Machine-learning estimates, not calculations

Calculations on Ga incorporated on the B sublattice next to P incorporated on the B sublattice in h-BN with surrogate HSE06 yield a pair binding energy for (Ga<sub>B</sub>-P<sub>B</sub>)<sup>+1</sup> formed from Ga<sub>B</sub><sup>0</sup> + P<sub>B</sub><sup>+1</sup> (> 0 is attractive) of 0.43 eV.
With ML-predicted HSE06, we obtain for Cu incorporated on the Ga sublattice next to La incorporated on the Ga sublattice in GaAs a pair binding energy for neutral defects (> 0 is attractive) of 0.25 eV.
With estimated HSE06, we obtain for diffusion of the As<sub>O</sub>-v<sub>O</sub> complex in orthorhombic HfO<sub>2</sub> (Pca2<sub>1</sub>) (polar orthorhombic, charge state +1) a migration barrier of 2.01 eV.
With ML-HSE06, we obtain for As migration by the vacancy mechanism in Al2O3 (C2/m) (θ-phase, on O's site, paired with a vacancy of O, charge +1) a migration barrier of 2.88 eV.
With ML-estimated HSE06, we obtain for migration of the Mn interstitial in cubic Cu<sub>2</sub>O (Pn-3m) (cuprite, charge state +2) a migration barrier of 0.47 eV.
With ML-predicted HSE06, we obtain for Cl incorporated on the Si sublattice next to Nb incorporated on the C sublattice in 4H-SiC a pair binding energy for neutral defects (> 0 is attractive) of 2.68 eV.
With ML-HSE06, we obtain for a missing Zn atom next to a Li interstitial in ZnO (remark: shallow levels aren't counted) a (-1/0) charge transition level above the VBM of 0.41 eV.
With ML-predicted r2SCAN, we obtain for migration of the C interstitial in tetragonal GeO<sub>2</sub> (P4<sub>2</sub>/mnm) (rutile, charge state +4) a migration barrier of 1.25 eV.
Calculations on Mg on Ga's site next to interstitial N in beta-Ga2O3 (C2/m) with ML-HSE06 yield a pair binding energy for neutral defects (> 0 is attractive) of 2.36 eV.
Calculations on C migration by the vacancy mechanism in ZrSiO4 (I41/amd) (zircon-type, on O's site, paired with a vacancy of O, charge 0) with estimated HSE06 yield a migration barrier of 2.25 eV.
With surrogate HSE06, we obtain for Ga incorporated on the Hf sublattice next to antisite Si on the O sublattice in tetragonal HfSiO<sub>4</sub> (I4<sub>1</sub>/amd) (remark: shallow levels aren't counted) a (+1/+3) charge transition level above the VBM of 2.94 eV.
With ML-HSE06, we obtain for migration of the Zr interstitial in cubic CaF<sub>2</sub> (Fm-3m) (fluorite-type, charge state +4) a migration barrier of 2.92 eV.